Rough figures, taken from calculations and perturbed at random

We ran approximate HSE06 on a nearest-neighbor pair of yttrium at an aluminum site and carbon in place of one oxygen atom in corundum (Al2O3) (remark: C_O–Y_Al(+6) may not be converged; the host may rearrange around C_O–Y_Al(+6); C_O(+6) may not be converged) and found that its binding energy (positive if they attract) (C_O(+6) + Y_Al(0) → C_O–Y_Al(+6)) is 0.7 eV.

When the 1NN complex of the B_Si substitutional defect with B occupying one C site in 3C-SiC is calculated with approximate HSE06, the pair binding energy at total charge -2 is -1 eV.

We ran approximate HSE06 on a complex of zinc at a gallium site and substitutional zinc on the gallium sublattice in crystalline InGaZnO4, with Ga and Zn ordered in rows and found that its complex binding energy with E_F at the conduction band's bottom is -0.35 eV.

When Si on In's site next to interstitial F in bixbyite In2O3 is calculated with approximate HSE06 (remark: the host may rearrange around Si_In–F_i(+1); Si_In–F_i can rearrange into a lower defect; F_i can rearrange into a lower defect), the binding energy (positive if they attract) (Si_In(+1) + F_i(0) → Si_In–F_i(+1)) is 0.83 eV.

When a C_Si substitution paired with zirconium at a silicon site in α-quartz SiO2 is calculated with approximate HSE06 (remark: C_Si–Zr_Si(-2) has rearranged away from the named sites; the host may rearrange around C_Si–Zr_Si(-2); some electrons of C_Si(-2) may be the host's own; the host may rearrange around C_Si(-2)), the association energy for C_Si(-2) + Zr_Si(0) → C_Si–Zr_Si(-2) is 2.58 eV.

When the Sc_Al substitutional defect adjacent to a single N interstitial in w-AlN is calculated with approximate HSE06, the pair binding energy for a Fermi level at the valence band's top is 0.01 eV.

When substitutional Al on the La site directly beside a single Zr atom replacing La in hexagonal La2O3 [P-3m1] is calculated with approximate HSE06, the binding energy (positive if they attract) (Al_La(0) + Zr_La(+1) → Al_La–Zr_La(+1)) is 0.43 eV.

We ran approximate HSE06 on one N atom in place of a host Se atom immediately neighbouring a single Cl atom replacing Se in zinc-blende ZnSe [F-43m] and found that its Fermi-level-dependent binding energy at the valence band's top is 0.34 eV.